Output of a DFT surrogate for materials that may not exist (not simulated directly):

According to ML-GW (G0W0 from r²SCAN), trigonal Fe3Sn3H12Ir2 in P-31m has a predicted band gap of 0.90 eV.
At the ML-DFT-HSE06 level, KSr2GdPb12O16 in P3 shows a predicted band gap of 2.77 eV.
According to ML-DFT-HSE06, rhombohedral NaBe2Zn2As3 in R-3m has a predicted band gap of 1.15 eV.
At the ML-G0W0 with spin-orbit coupling level, BeSnSb2 in I-42d shows a predicted band gap of 0.63 eV.
At the ML-DFT-HSE06 level, rhombohedral Sr6La2Nd2S9O3 in R-3c (remark: 4f levels left out) shows a predicted band gap of 3.41 eV.
At the ML-DFT-HSE06 level, cubic AgB5Se4S4 in F-43m shows a predicted band gap of 2.62 eV.
According to ML-DFT-HSE06, tetragonal MgWTiN4 in I-4 has a predicted band gap of 2.91 eV.
At the ML-DFT-HSE06 level, Pb26BeS27 in I4/mmm shows a predicted band gap of 0.80 eV.
According to ML-DFT-HSE06, Ti2VAsO6F4 in Cc has a predicted band gap of 3.33 eV.
At the ML-DFT-HSE06 level, triclinic Na3BiAtSe5 in P1 shows a predicted band gap of 1.20 eV.
At the ML-DFT-HSE06 level, orthorhombic Mg3ZnTe4 in Pmn21 shows a predicted band gap of 3.05 eV.
According to ML-GW (G0W0 from HSE06), tetragonal NiCdS2 in P-4m2 has a predicted band gap of 1.60 eV.
According to ML-DFT-HSE06, tetragonal TiAl4Cr3Ni8 in P42/mmc has a predicted band gap of 0.00 eV.
At the ML-DFT-HSE06 level, hexagonal Dy2AsN in P63/mmc (remark: 4f levels left out) shows a predicted band gap of 0.04 eV.
According to ML-DFT-HSE06, tetragonal HfPdAg in I4mm has a predicted band gap of 0.00 eV.
At the ML-DFT-HSE06 level, tetragonal RbLa2Cr2CuO10 in P4/nnc shows a predicted band gap of 1.79 eV.
According to ML-DFT-HSE06, Nd3Mn2Sb2ClO12 in C2/c (remark: 4f levels left out) has a predicted band gap of 2.45 eV.
According to ML-DFT-HSE06, rhombohedral NdMg2SbO6 in R-3 (remark: 4f levels left out) has a predicted band gap of 5.48 eV.
At the ML-DFT-HSE06 level, orthorhombic LiBe3BO5 in Pmn21 shows a predicted band gap of 9.42 eV.
At the ML-DFT-HSE06 level, monoclinic Cd2(AsO4)F in C2/c shows a predicted band gap of 3.63 eV.
At the ML-DFT-HSE06 level, C26H18Br2O2Si in P-1 shows a predicted band gap of 3.09 eV.
According to ML-DFT-HSE06, orthorhombic K4RaIn4SnSe11 in Pnma has a predicted band gap of 2.14 eV.
At the ML-DFT-HSE06 level, monoclinic AlZn2CdAg3Te7 in C2/m shows a predicted band gap of 0.00 eV.
According to ML-DFT-HSE06, rhombohedral Ca2Y2O5 in R-3m has a predicted band gap of 5.32 eV.
According to ML-DFT-HSE06, La4GeAsSe2 in P2/m has a predicted band gap of 0.00 eV.
At the ML-DFT-HSE06 level, cubic AgZn4S4Cl in P213 shows a predicted band gap of 2.92 eV.
According to ML-DFT-HSE06, tetragonal RbNaGeO3 in P42/mmc has a predicted band gap of 4.83 eV.
At the ML-DFT-HSE06 level, monoclinic Cr2Te4O11 in P21/c shows a predicted band gap of 3.91 eV.
According to ML-DFT-HSE06, triclinic PbAu7MoBi7F48 in P1 has a predicted band gap of 2.00 eV.
According to ML-DFT-HSE06, triclinic C20Ag14CuO10 in P-1 has a predicted band gap of 1.30 eV.
At the ML-DFT-HSE06 level, hexagonal Na3Ba3BiSb2 in P-62m shows a predicted band gap of 1.24 eV.
At the ML-DFT-HSE06 level, monoclinic K2Cd2BaO4 in C2/m shows a predicted band gap of 2.54 eV.